compound, space group, functional, energy offset of the second conduction band from the first [eV]
Y3Pa2N5S2, "I4/mmm, no. 139", ML-DFT (r2SCAN), 0.16
Be2CdGa18Te10Se20, "C2, no. 5", ML-r2SCAN+rVV10, 0.30
Y2Te4SO14, P-1, ML-DFT (r2SCAN), 0.12
C11H15Cl6NO3, "P2_1, no. 4", ML-r2SCAN+rVV10, 0.00
wadeite-type K2SnSi3O9, -, ML-DFT (r2SCAN), 1.53
Ra2ScTaO6, "Pm, no. 6", ML-DFT (r2SCAN), 0.11
K2Zn2TeO6, "C2/m, no. 12", ML-DFT (r2SCAN), 3.14
C6H16In2N2Se5, "C2/c, no. 15", ML-r2SCAN+rVV10, 0.12
KSrP, P-62m, ML-r2SCAN+rVV10, 0.54
C11H15N5O3, "P-1, no. 2", ML-r2SCAN+rVV10, 0.05
Mg8SiGe7As8P8, "Immm, no. 71", ML-DFT (r2SCAN), 0.25
BaTiMoN4, "P2_1/m, no. 11", ML-DFT (r2SCAN), 0.24
FrTcO2F4, "P-42_1m, no. 113", ML-r2SCAN+rVV10, 0.00
Ca3OSe2, C2/c, ML-r2SCAN+rVV10, 0.20
Ge24H10Fe2F4O10P2, "P-1, no. 2", ML-r2SCAN+rVV10, 0.13
C4H14Se2O7Mo2Zn, P-1, ML-r2SCAN+rVV10, 0.02
TaTiZnGa2O8, P1, ML-DFT (r2SCAN), 0.23
C24Li32CdN4O14S2, "P-1, no. 2", ML-r2SCAN+rVV10, 0.09
Pb3S2O4, "Cc, no. 9", ML-r2SCAN+rVV10, 0.31
SbSc3(LaO3)4, R32, ML-DFT (r2SCAN), 0.16
YMnAlS4, "Imma, no. 74", ML-DFT (r2SCAN), 0.95
Ba7SrTa14Nb2O48, "P3m1, no. 156", ML-DFT (r2SCAN), 0.03
Ba6B4Se9S3, "Pnma, no. 62", ML-r2SCAN+rVV10, 0.00
CuZn2F6, "C2/m, no. 12", ML-DFT (r2SCAN), 3.49
Tl4Sn4S3O4, "I-4, no. 82", ML-r2SCAN+rVV10, 0.30
RuAg2GeSe4, "I222, no. 23", ML-r2SCAN+rVV10, 0.85
GaTl3Bi2S6, "C2/m, no. 12", ML-r2SCAN+rVV10, 0.97
BaSb2F8, "C2/m, no. 12", ML-r2SCAN+rVV10, 0.48
CsHo(SeO4)2, P-3, ML-DFT (r2SCAN), 1.06
BaIn(BF4)F2, "P1, no. 1", ML-DFT (r2SCAN), 1.55
Ba4HfAs4, "P4_2/nmc, no. 137", ML-r2SCAN+rVV10, 0.05
Sr2Bi2O2S3, C2/m, ML-r2SCAN+rVV10, 0.49